{"compound": "bcc molybdenum", "system": "dilute limit of Cd doping", "method": "ML-DFT (r2SCAN)", "impurity solution energy relative to its pure element [eV]": 1.6}